Estimates, from a fitted model

# ML-estimated bulk modulus B [GPa]; ML-estimated coefficient of thermal conductivity [W/(cm K)]
Al₀.₉₆Au₀.₀₄: 81 0.87
Ta₄N₃: 315 0.232
HoTcB: 139 0.133